Q: What does ML-DFT-r2SCAN give for thallium strontium niobium oxide (TlSr₂NbO₆) in P2₁/c?
A: The mean longitudinal optical phonon energy is 62.6 meV.

Task: estimate the ML-DFT-r2SCAN result for intermetallic Ti₄Hf₃Mo₄ in I4/mmm.
Answer: density of states at the Fermi energy 1.19 per eV per atom

Q: What does ML-DFT-r2SCAN give for ordered Sc₀.₂₅Ga₀.₇₅N in Pmc2₁?
A: The single-crystal elastic constant C13 is 114 GPa.

Task: estimate the ML-DFT-r2SCAN result for Al2InAg5Pd2W in Pm.
Answer: single-crystal elastic constant C12 100 GPa

Q: What does ML-r2SCAN shifted to the HSE06 gap give for potassium lithium hafnium sulfide (KLiHfS₃) in P2₁/m?
A: The ideal solar cell efficiency η (thickness L = 0.5 μm, direct absorption) is 5.0 %.

Q: What does ML-DFT-r2SCAN give for Ba4Mg2U2Se3S9 in Pmc21?
A: The magnetic moment is 0.001 μB/atom.

Q: What does ML-r2SCAN+rVV10 shifted to the HSE06 gap give for Mo₂O₃S in P3m1?
A: The absorption coefficient at 589 nm from direct transitions is 0.3 per μm.

Task: estimate the ML-DFT-r2SCAN result for Bi₄CON₂ in P2/m.
Answer: density of states at the Fermi energy 0.117 per eV per atom

Task: estimate the ML-DFT-r2SCAN result for ordered Mg₀.₂₅Zn₀.₇₅Te in C222.
Answer: single-crystal elastic constant C33 72 GPa

Task: estimate the ML-DFT-r2SCAN result for intermetallic Ba₈Pt₂Ag in C2/m.
Answer: minimum plasma energy ħω_p 1.53 eV

Task: estimate the ML-r2SCAN+U result for cesium cerium niobium oxide (Cs₂CeNb₅O₁₅) in P4/mbm.
Answer: average sound velocity 4.40 km s⁻¹

Q: What does ML-r2SCAN+U+rVV10 give for tin chromium bromide (SnCrBr₃) in R3̄?
A: The electron effective mass in the ab plane is 1.85 mₑ.

Q: What does ML-r2SCAN+rVV10 give for silver bismuth tin selenide (AgBi₂SnSe₄) in P2/m?
A: The R at λ = 650 nm is 57.1 %.

Task: estimate the ML-r2SCAN+U result for the (112̄) surface plane of aluminum gallium iron oxide (Al₂Ga₃FeO₉) in C2.
Answer: isotropic part of the surface stress tensor (positive for tension) 1.26 N/m

Task: estimate the ML-DFT-r2SCAN result for intermetallic Hf₂ZnPt₃ in P4/mmm.
Answer: N(EF) including spin-orbit coupling 0.466 per eV per atom

Q: What does ML-r2SCAN+rVV10 give for TbSiS₃ in P3̄1m?
A: The average phonon frequency ⟨ω⟩ is 249 cm⁻¹.

Task: estimate the ML-DFT-r2SCAN result for UIr2Al3 in P6/mmm.
Answer: interband ε2 at 2 eV 16.4

Task: estimate the ML-DFT-r2SCAN result for intermetallic BaMg₂NiGa in P4/mmm.
Answer: R at λ = 633 nm 49.5 %

Q: What does ML-r2SCAN+SOC give for Ba3Tb2UN6 in C2/m?
A: The spin splitting ΔEVB is 0.00 meV.

Q: What does ML-r2SCAN+rVV10 give for La4GePTe2 in P2/m?
A: The λ at the reflectance dip is 586 nm.

Q: What does ML-r2SCAN+U give for calcium titanium molybdenum oxide (Ca₃TiMo₂O₉) in C2?
A: The B is 177 GPa.

Task: estimate the ML-DFT-r2SCAN result for yttrium magnesium silicide (YMgSi₂) in Pnma.
Answer: interband ε2 at 0.75 eV 35.2

Task: estimate the ML-r2SCAN+rVV10 shifted to the HSE06 gap result for C₁₃H₁₄NaClN₂O₄S₂ in P1̄.
Answer: absorption coefficient at 589 nm from direct transitions 0.0 per μm

Task: estimate the ML-DFT-r2SCAN result for Au₄Hg₃Ni₂Lu₆Sr in P4/mmm.
Answer: resistivity–mean free path product along the worst axis 33.5 ×10⁻¹⁶ Ω m²